A fitted model's guesses for real and hypothetical materials (not first-principles results).

69.3SiO2–27.5B2O3–3.3K2O glass (mol%) was studied in ML-r2SCAN (remark: a learned potential made the glass), where its ε_s equals 4.0.